However they are worded, all statements below give machine-learned estimates of the named method's results, not calculations or measurements. Some random noise has been added.

The estimated DFT-HSE06 interstitial detachment energy (cost of moving the added interstitial far from the cluster, all species neutral) for a vacant site bordered by one In in substitutional positions in diamond cubic Si (Fd-3m) after capturing one Na atom in an interstitial position is 2.0 eV.
Estimated DFT-HSE06 overall binding energy for a vacancy decorated with three N and one Te on adjacent substitutional sites in Ge (germanium) (remark: all defects neutral): 8.0 eV.
The estimated DFT-HSE06 prediction for the neutral-interstitial binding energy of interstitial Zn attached to a vacancy with four Al on neighbouring lattice sites in diamond cubic Si (Fd-3m) is 2.28 eV.
The short answer is that the estimated DFT-HSE06 trap binding energy (last interstitial only, all species neutral, positive if trapped) for a single H interstitial held at a vacancy decorated with three Be on adjacent substitutional sites in silicon-I is 3.0 eV.
With the estimated DFT-HSE06 functional, the pair binding energy (neutral defects, energy cost of separating the pair) for Na on Ge's site next to O on Ge's site in diamond-cubic Ge (Fd-3m) works out to about 2.7 eV.
The E_b (isolated defects minus complex) for neutral defects that estimated DFT-HSE06 assigns to Ru on Ge's site next to Se on Ge's site in diamond-cubic Ge (Fd-3m) is 1.4 eV.
The estimated DFT-HSE06 binding energy (positive if they attract) (between neutral defects) for a pair made of a substitutional Ga impurity and a substitutional O impurity in germanium is about 0.91 eV.
The estimated DFT-HSE06 data give the total neutral-cluster binding energy for the SnSeV cluster in Si as about 4.0 eV.
The entry for the complex formed when Nb at an interstitial site joins the vacancy-dopant cluster Al3V in diamond cubic Si (Fd-3m) records the estimated DFT-HSE06 attachment energy (one extra neutral interstitial joining a neutral cluster, positive if bound) as 2.01 eV.
